Estimates for ideal, clean interfaces

| compound | theory | remark | result |
|---|---|---|---|
| P4/nmm BiOBr(001) on P-31m SrSb2O6(10-12) | ML-r2SCAN+rVV10 | - | work of separation (WoS) 0.3 J/m2 |
| Pa-3 RuTe2(100) on Pnma YF3(010) | ML-r2SCAN+rVV10 | - | work of separation (WoS) 0.3 J/m2 |
| rhombohedral Sr2NBr(10-14) covered by cubic LuPd(110) | ML-r2SCAN+rVV10 | this method failed a lab check: work of separation | work of separation (WoS) 0.9 J/m2 |
| monoclinic CoGe(100) covered by orthorhombic TiGe2(111) | ML-r2SCAN+rVV10 | - | work of separation (WoS) 2.7 J/m2 |
| hexagonal K3Bi(10-10) covered by hcp Lu(0001) | ML-r2SCAN+rVV10 | this method failed a lab check: work of separation | work of separation (WoS) 0.7 J/m2 |
| Fm-3m LaSe(100) on Cmcm ScGe2(010) | ML-r2SCAN+rVV10 | - | work of separation (WoS) 1.8 J/m2 |
| rhombohedral KErTe2(0001) covered by orthorhombic Cd2GeAs4(100) | ML-r2SCAN+rVV10 | - | work of separation (WoS) 0.3 J/m2 |
| hexagonal PtSn(10-10) covered by cubic LaMg(110) | ML-r2SCAN+rVV10 | - | work of separation (WoS) 2.7 J/m2 |
| P6/mmm ThNi2(0001) on P63mc InN(0001)A | ML-r2SCAN+rVV10 | this method failed a lab check: work of separation | work of separation (WoS) 3.3 J/m2 |
| hexagonal Zn(0001) covered by trigonal Ti3O(0001) | ML-r2SCAN+rVV10 | - | work of separation (WoS) 3.1 J/m2 |
| hexagonal Tc(10-11) covered by tetragonal Nb5Se4(110) | ML-r2SCAN+rVV10 | - | work of separation (WoS) 2.7 J/m2 |
| hexagonal NbSe2(0001) covered by C15 ScNi2(111) | ML-r2SCAN+rVV10 | - | work of separation (WoS) 2.3 J/m2 |
| CdSb-type ZnAs(010) covered by rock-salt TbAs(100) | ML-r2SCAN+rVV10 | this method failed a lab check: work of separation | work of separation (WoS) 0.9 J/m2 |
| SiC(111)B (F-43m) covered by cuprite Cu2O(111) | ML-r2SCAN+rVV10 | - | work of separation (WoS) 3.1 J/m2 |
| cubic LaNi2(110) covered by A15 Nb3Au(110) | ML-r2SCAN+rVV10 | - | work of separation (WoS) 4.2 J/m2 |
| Cmcm TiSi2(021) on R-3m PtTe(0001) | ML-r2SCAN+rVV10 | - | work of separation (WoS) 0.9 J/m2 |
| tetragonal CuInSe2(110) covered by orthorhombic PtGe(101) | ML-r2SCAN+rVV10 | this method failed a lab check: work of separation | work of separation (WoS) 1.2 J/m2 |
| Im-3m Nb(110) on Pm-3m YZn(100) | ML-r2SCAN+rVV10 | - | work of separation (WoS) 3.1 J/m2 |
| hcp Os(10-11) covered by B27-TiB(101) | ML-r2SCAN+rVV10 | - | work of separation (WoS) 5.6 J/m2 |
| bcc Ta(111) covered by oP10-CrB4(001) | ML-r2SCAN+rVV10 | - | work of separation (WoS) 5 J/m2 |
| fcc Rh(100) covered by ε-Cu15Si4(110) | ML-r2SCAN+rVV10 | - | work of separation (WoS) 4.3 J/m2 |
| Sb(0001) on a SrMoO3(110) substrate | ML-r2SCAN+rVV10 | this method has passed no lab check, and failed one on pairs that react | interfacial cleavage energy 0.5 J/m2 |
| tetragonal SnO2(100) covered by tetragonal K2PtCl4(111) | ML-r2SCAN+rVV10 | - | work of separation (WoS) 0.5 J/m2 |
| Pm-3m ScPt3(110) on Cmcm Sr3Sn2O7(100) | ML-r2SCAN+rVV10 | this method failed a lab check: work of separation | work of separation (WoS) 1.2 J/m2 |